# Output of a DFT surrogate (not calculations)

[ML-DFT-r2SCAN] Fe₆RuLa₁₂ (space group R3̄), (0001) surface plane: adsorption energy of H2O by r2SCAN = -0.7 eV
[ML-DFT-r2SCAN] Sr4Ru12C3 (space group P4/mmm), (001) surface: adsorption energy of CH3 by r2SCAN = 0.3 eV
[an ML model of the study of adsorption in HSE06+D4 (starting from r2SCAN's structures)] NiB (space group Cmcm), (111) surface plane: adsorption energy of H by HSE06+D4 = -0.5 eV
[ML-RPBE] Zn₅Ca (space group Cmcm), (010) surface plane: adsorption energy of OH by RPBE = -1.2 eV
[an ML model of the study of adsorption in HSE06 (starting from r2SCAN+rVV10's structures)] BaSc2S4 (space group Fd-3m), (111) surface: adsorption energy of H by HSE06 = 0.4 eV
[ML-RPBE] CoNi₂KO₄ (space group Cmmm), (021) surface plane: adsorption energy of H by RPBE = -0.3 eV
[ML-RPBE] Nb₄Te₃ (space group Cmcm), (110) surface plane: adsorption energy of H by RPBE = 0.0 eV
[an ML model of the study of adsorption in HSE06 (starting from r2SCAN's structures)] Hg4ZnSe5 (space group R3m), (11-20) surface: adsorption energy of H by HSE06 = 0.5 eV
[ML-RPBE] NpCuLiS₃ (space group Cmcm), (100) surface plane: adsorption energy of OH by RPBE = 0.2 eV
[ML-DFT-r2SCAN] Os₂Te₃Se (space group P2₁), (101) surface plane: adsorption energy of H by r2SCAN = -0.7 eV
[an ML model of the study of adsorption in HSE06 (starting from r2SCAN's structures)] W₂Rh₄SnGa (space group P4/mmm), (001) surface plane: adsorption energy of CO by HSE06 = -1.1 eV
[an ML model of the study of adsorption in HSE06 (starting from r2SCAN's structures)] FeBRu₄ (space group P4₁22), (110) surface plane: adsorption energy of Cl by HSE06 = -1.5 eV
[an ML model of the study of adsorption in HSE06 (starting from r2SCAN's structures)] Ni₂MnCr₂ (space group P4/mbm), (001) surface plane: adsorption energy of H by HSE06 = -0.8 eV
[an ML model of the study of adsorption in HSE06 (starting from r2SCAN's structures)] Ta₄C₃N (space group R3̄m), (011̄8) surface plane: adsorption energy of N by HSE06 = -0.2 eV
[ML-RPBE] Mn₆YSi₆ (space group P6/mmm), (112̄2) surface plane: adsorption energy of OH by RPBE = -1.1 eV
[ML-RPBE] Sn5Te7 (space group P-1), (001) surface: adsorption energy of O by RPBE = 1.3 eV
[ML-RPBE] FeB (space group R3̄m), (0001) surface plane: adsorption energy of N by RPBE = -0.5 eV
[an ML model of the study of adsorption in HSE06 (starting from r2SCAN's structures)] Cu₇Pd₆ (space group P6₃/mmc), (0001) surface plane: adsorption energy of CO by HSE06 = -1.5 eV
[ML-BEEF-vdW, on RPBE's structures] In₂Cu₉Sr (space group I4₁/amd), (101) surface plane: adsorption energy of C by BEEF-vdW = 3.0 eV
[ML-RPBE] IrCoIn₂Mn₂Y₁₄ (space group R3̄m), (011̄2) surface plane: adsorption energy of H by RPBE = -0.9 eV
[ML-RPBE] NbTiNa (space group Pnma), (101) surface plane: adsorption energy of CO by RPBE = -1.9 eV
[ML-BEEF-vdW, on RPBE's structures] Cu₄Zr₂HfSb₄ (space group I4̄2m), (101) surface plane: adsorption energy of CH3 by BEEF-vdW = 0.1 eV
[ML-RPBE] Sn₂PdRh₃ (space group Pmc2₁), (010) surface plane: adsorption energy of CH3 by RPBE = 0.9 eV
[an ML model of the study of adsorption in HSE06 (starting from r2SCAN's structures)] AuPdSb₄ (space group R3̄), (0001) surface plane: adsorption energy of H by HSE06 = 0.2 eV
[an ML model of the study of adsorption in HSE06+D4 (starting from r2SCAN's structures)] YSn2Ir2Pt (space group Cmcm), (131) surface: adsorption energy of S by HSE06+D4 = -2.2 eV
[an ML model of the study of adsorption in HSE06+D4 (starting from r2SCAN's structures)] AlGaFe2Ge4Pt2 (space group P-3m1), (0001) surface: adsorption energy of CO by HSE06+D4 = -0.8 eV
[ML-DFT-r2SCAN] AgZnY (space group Cmcm), (130) surface plane: adsorption energy of H by r2SCAN = -0.7 eV
[ML-DFT-r2SCAN] ZnIr₅Eu₂B₂ (space group P4/mbm), (201) surface plane: adsorption energy of H2O by r2SCAN = -0.9 eV
[ML-DFT-r2SCAN] Pd₃Sc (space group Pm3̄m), (111) surface plane: adsorption energy of S by r2SCAN = -2.1 eV
[ML-DFT-r2SCAN] Zr3C2Po (space group P63/mmc), (10-11) surface: adsorption energy of H by r2SCAN = -1.0 eV
[an ML model of the study of adsorption in HSE06 (starting from r2SCAN's structures)] TaTi4C5 (space group Immm), (011) surface: adsorption energy of CO by HSE06 = -1.5 eV
[ML-DFT-r2SCAN] Al₁₁CoLa (space group C2/m), (001) surface plane: adsorption energy of F by r2SCAN = -1.7 eV